Rough figures, taken from calculations and perturbed at random

{"formula": "zinc-blende GaAs", "case": "Be_Ga-Ga_As pair", "xc": "approximate HSE06", "remark": "at or just beyond a band edge in HSE06", "transition level above valence band (-2/-3) [eV]": 1.46}
{"formula": "wurtzite ZnO", "sg": "P63mc", "case": "complex of Na on the Zn sublattice and N substituting for O at nearest-neighbour separation", "xc": "approximate HSE06", "remark": "at or just beyond a band edge in HSE06", "-1/-2 ionization level above the VBM [eV]": 2.4}
{"formula": "β-Ga2O3", "case": "Be replacing a Ga atom paired with Zn on the Ga site", "xc": "approximate HSE06", "-1/-2 level relative to the VBM [eV]": 1.84}
{"formula": "HfZrO4", "sg": "Pc", "case": "nearest-neighbour configuration of one Mg atom in place of a host Hf atom and Ga on the Hf sublattice, an ordered alloy", "xc": "approximate HSE06", "remark": "the host may rearrange around Ga_Hf–Mg_Hf(-1)", "position of the -1/-3 level above the VBM [eV]": 1.89}
{"formula": "zinc-blende CdTe", "case": "nearest-neighbor pair of the tellurium vacancy and the tellurium vacancy", "xc": "approximate HSE06", "+2/0 level relative to the VBM [eV]": 1.23}
{"formula": "cubic diamond (C)", "case": "complex of a B_C substitution and substitutional germanium on the carbon sublattice", "xc": "approximate HSE06", "transition level above valence band (+1/0) [eV]": 0.46}
{"formula": "baddeleyite (ZrO2)", "case": "1NN complex of Hf on the Zr sublattice with one N atom in place of a host O atom", "xc": "approximate HSE06", "transition level above valence band (+4/+2) [eV]": 1.35}
{"formula": "zircon-type HfSiO4", "case": "complex of N replacing an O atom and a vacancy on the O site", "xc": "approximate HSE06", "remark": "the host may rearrange around N_O–v_O(+6); N_O–v_O(+6) may not be converged", "ε(+6/+3) referenced to the valence band edge [eV]": 0.7}
{"formula": "wurtzite AlN", "case": "substitutional Si on the Al site and Si substituting for Al side by side", "xc": "approximate HSE06", "+2/0 ionization level above the VBM [eV]": 4.73}
{"formula": "diamond cubic Si", "sg": "Fd-3m", "case": "Bi_Si-Bi_Si complex", "xc": "approximate HSE06", "ε(+2/+1) referenced to the valence band edge [eV]": 0.43}
{"formula": "wurtzite GaN", "case": "Mn_Ga-S_N pair", "xc": "approximate HSE06", "ε(+2/+1) above the valence band maximum [eV]": 0.26}
{"formula": "InGaZnO4", "sg": "P2/m", "case": "nearest-neighbor pair of a vacancy on the Ga site and a Sn atom occupying a Ga site, an ordered alloy", "xc": "approximate HSE06", "remark": "the host may rearrange around Sn_Ga–v_Ga(+1)", "thermodynamic charge transition level (+1/-2) from the valence band [eV]": 0.92}
{"formula": "diamond-cubic Ge", "sg": "Fd-3m", "case": "Si at a site normally held by Ge next to an empty Ge lattice site", "xc": "approximate HSE06", "ε(0/-1) − E_V [eV]": 0.37}
{"formula": "2H-MoS2", "case": "nearest-neighbor pair of a Mo vacancy and an O atom occupying a S site", "xc": "approximate HSE06", "-1/-2 charge-state transition energy above the VBM [eV]": 0.76}
{"formula": "HfO2", "sg": "Pca21", "case": "first-neighbour pair formed by F on the O sublattice and interstitial O", "xc": "approximate HSE06", "remark": "F_O–O_i(-1) has rearranged away from the named sites; the host may rearrange around F_O–O_i(-3)", "-1/-3 level relative to the VBM [eV]": 5.39}
{"formula": "MgO", "sg": "Fm-3m", "case": "Ti on Mg's site next to a vacancy of O", "xc": "approximate HSE06", "transition level above valence band (+2/+1) [eV]": 3.51}
{"formula": "4H-SiC", "case": "vacant Si site with a single C vacancy as its nearest neighbour", "xc": "approximate HSE06", "transition level for -1/-2 relative to the VBM [eV]": 1.96}
{"formula": "SiGe, ordered as zinc blende (the real alloy is random)", "case": "1NN complex of an empty Ge lattice site with a single C atom replacing Si", "xc": "approximate HSE06", "remark": "C_Si–v_Ge(0) can rearrange into a lower defect; C_Si–v_Ge(-1) can rearrange into a lower defect", "0/-1 level relative to the VBM [eV]": 0.48}
{"formula": "β-Si3N4", "case": "complex of P at a Si site and a Si vacancy", "xc": "approximate HSE06", "remark": "P_Si–v_Si(-5) may not be converged; P_Si–v_Si can rearrange into a lower defect", "thermodynamic -3/-5 level above the valence band [eV]": 5.26}
{"formula": "θ-Al2O3", "sg": "C2/m", "case": "N_O-V_Al complex", "xc": "approximate HSE06", "remark": "N_O–v_Al can rearrange into a lower defect", "0/-2 ionization level above the VBM [eV]": 2.27}
{"formula": "α-quartz SiO2", "case": "S on O's site next to a vacancy of Si", "xc": "approximate HSE06", "transition level above valence band (+2/0) [eV]": 3.62}
{"formula": "cubic In2O3", "case": "Ga on In's site next to Ga on In's site", "xc": "approximate HSE06", "ε(+1/0) − E_V [eV]": 0.86}
{"formula": "fluorite CaF2", "case": "nearest-neighbor pair of a missing Ca atom and O replacing a F atom", "xc": "approximate HSE06", "remark": "O_F–v_Ca(-3) may not be converged; O_F–v_Ca can rearrange into a lower defect", "-2/-3 level, VBM-referenced [eV]": 6.76}
{"formula": "α-quartz GeO2", "sg": "P3121", "case": "1NN complex of Al substituting for Ge with a single H interstitial", "xc": "approximate HSE06", "+1/0 level, VBM-referenced [eV]": 0.68}
{"formula": "rhombohedral LaAlO3", "case": "La vacancy", "xc": "approximate HSE06", "thermodynamic +2/+1 level above the valence band [eV]": 0.49}
{"formula": "hexagonal La2O3", "case": "Ge_La-Zr_La pair", "xc": "approximate HSE06", "remark": "Ge_La–Zr_La(0) has rearranged away from the named sites; the host may rearrange around Ge_La–Zr_La(0)", "ε(+2/0) − E_V [eV]": 2.9}